Surrogate-model predictions

Q: What does surrogate r2SCAN+rVV10 give for Cu<sub>3</sub>Al(100) deposited on Ni<sub>3</sub>B(010)?
A: The work of separation is 4.32 J m-2.

Task: estimate the surrogate r2SCAN+rVV10 result for TbHg(111) deposited on Mg(0001).
Answer: work of separation 1.54 J m-2

Q: What does surrogate r2SCAN+rVV10 give for RbErO<sub>2</sub>(0001) deposited on hexagonal BN(0001)?
A: The work of separation is 0.19 J m-2.

Task: estimate the surrogate r2SCAN+rVV10 result for MnAs(10-10) deposited on Na<sub>2</sub>O(111) (remark: this method failed a lab check: work of separation).
Answer: work of separation 0.46 J m-2

Q: What does surrogate r2SCAN+rVV10 give for Fm-3m Pt(110) on Fm-3m PaAs(100)?
A: The work of separation is 4.58 J m-2.

Q: What does surrogate r2SCAN+rVV10 give for body-centered cubic W(100) deposited on IrGe<sub>4</sub>(10-11)?
A: The work of separation is 4.12 J m-2.

Task: estimate the surrogate r2SCAN+rVV10 result for NdZn(100) deposited on Ti<sub>5</sub>Al<sub>2</sub>C<sub>3</sub>(0001).
Answer: work of separation 3.22 J m-2

Q: What does surrogate r2SCAN+rVV10 give for Im-3m Li(111) on Pm-3m Ti3AlC(111)?
A: The work of separation is 2.42 J m-2.

Task: estimate the surrogate r2SCAN+rVV10 result for Ni<sub>3</sub>Si(100) deposited on MoO<sub>3</sub>(100) (remark: this method failed a lab check: work of separation).
Answer: work of separation 1.67 J m-2

Q: What does surrogate r2SCAN+rVV10 give for tetragonal PbTiO<sub>3</sub>(100) deposited on hexagonal MoS<sub>2</sub>(0001)?
A: The work of separation is 0.64 J m-2.

Task: estimate the surrogate r2SCAN+rVV10 result for P63/mmc Mg(0001) on I41/a CaMoO4(001) (remark: this method failed a lab check: work of separation).
Answer: work of separation 0.8 J m-2

Task: estimate the surrogate r2SCAN+rVV10 result for Fe(110) deposited on MnO<sub>2</sub>(110) (remark: this method failed a lab check: work of separation).
Answer: work of separation 2.33 J m-2